# A fitted model's guesses for known or invented materials

* delafossite PtCoO<sub>2</sub>(0001) deposited on monoclinic Nb<sub>2</sub>O<sub>5</sub>(100): ML-r2SCAN+rVV10 (remark: this method failed a lab check) work of separation 3.01 J m-2
* cubic GaSb(110) deposited on cubic TiN(100), lattice match 2: ML-r2SCAN+rVV10 (remark: this method failed a lab check) work of separation 0.69 J m-2
* rock-salt KF(100) deposited on orthorhombic Cu<sub>2</sub>GeTe<sub>3</sub>(010): ML-r2SCAN+rVV10 (remark: this method failed a lab check) work of separation 0.19 J m-2
* hexagonal Hf(10-11) deposited on trigonal CaMg<sub>2</sub>As<sub>2</sub>(0001): ML-r2SCAN+rVV10 (remark: this method failed a lab check) work of separation 1.74 J m-2
* orthorhombic CaTiO<sub>3</sub>(100) deposited on rhombohedral YOF(01-12), lattice match 2: ML-r2SCAN+rVV10 (remark: this method failed a lab check) work of separation 1.22 J m-2
* tetragonal MgF<sub>2</sub>(100) deposited on cubic ZnS(110): ML-r2SCAN+rVV10 (remark: this method failed a lab check) work of separation 0.37 J m-2
* P-3m1 PdTe2(0001) on C2/m As2Te3(001): ML-r2SCAN+rVV10 (remark: this method failed a lab check) work of separation 0.38 J m-2
* hexagonal MoC(10-11) deposited on rhombohedral AgInO<sub>2</sub>(01-12): ML-r2SCAN+rVV10 (remark: this method failed a lab check) work of separation 2.44 J m-2
* cubic ZnGa<sub>2</sub>O<sub>4</sub>(111) deposited on cubic Si(100): ML-r2SCAN+rVV10 (remark: this method failed a lab check) work of separation 2.60 J m-2
* Pnma NiGe(001) on Fm-3m HfN(100), fit 2: ML-r2SCAN+rVV10 (remark: this method failed a lab check) work of separation 2.23 J m-2
* orthorhombic BaGeO<sub>3</sub>(001) deposited on orthorhombic GeS(100): ML-r2SCAN+rVV10 (remark: this method failed a lab check) work of separation 0.52 J m-2
* Fm-3m SrF2(110) on Pca21 HfO2(100): ML-r2SCAN+rVV10 (remark: this method failed a lab check) work of separation 1.04 J m-2
* cubic Cs<sub>2</sub>TeCl<sub>6</sub>(100) deposited on orthorhombic LaGaO<sub>3</sub>(001): ML-r2SCAN+rVV10 (remark: this method failed a lab check) work of separation 0.31 J m-2
* chalcopyrite CuBS<sub>2</sub>(103) deposited on monoclinic Al<sub>2</sub>O<sub>3</sub>(100): ML-r2SCAN+rVV10 (remark: this method failed a lab check) work of separation 0.40 J m-2
* rock-salt TbTe(100) deposited on cubic Li<sub>2</sub>Te(110), lattice match 2: ML-r2SCAN+rVV10 (remark: this method failed a lab check) work of separation 0.46 J m-2
* F-43m SiGe(110) on Cmm2 V2MoO8(010): ML-r2SCAN+rVV10 (remark: this method failed a lab check) work of separation 2.32 J m-2
* cubic BaMoO<sub>3</sub>(100) deposited on tetragonal SrNb<sub>4</sub>O<sub>6</sub>(001): ML-r2SCAN+rVV10 (remark: this method failed a lab check) work of separation 2.96 J m-2
* Fm-3m MgO(100) on Pnma Sn2S3(101), fit 2: ML-r2SCAN+rVV10 (remark: this method failed a lab check) work of separation 0.31 J m-2
* rhombohedral IrF<sub>3</sub>(10-14) deposited on trigonal SiO<sub>2</sub>(10-10): ML-r2SCAN+rVV10 (remark: this method failed a lab check) work of separation 3.42 J m-2
* Fd-3m LaPt2(111) on Imm2 Cu2GeTe3(121): ML-r2SCAN+rVV10 (remark: this method failed a lab check) work of separation 2.23 J m-2
* cubic ZrB<sub>12</sub>(100) deposited on rhombohedral Ga<sub>3</sub>PO<sub>7</sub>(11-20): ML-r2SCAN+rVV10 (remark: this method failed a lab check) work of separation 2.68 J m-2
* hexagonal Mg(10-10) deposited on hexagonal NbN(10-12): ML-r2SCAN+rVV10 (remark: this method failed a lab check) work of separation 2.55 J m-2
* Fm-3m SrF2(111) on Pm-3m NdHg(111): ML-r2SCAN+rVV10 (remark: this method failed a lab check) work of separation 0.80 J m-2
* hexagonal AlB<sub>2</sub>(0001) deposited on tetragonal Ga<sub>2</sub>Te<sub>5</sub>(121): ML-r2SCAN+rVV10 (remark: this method failed a lab check) work of separation 0.96 J m-2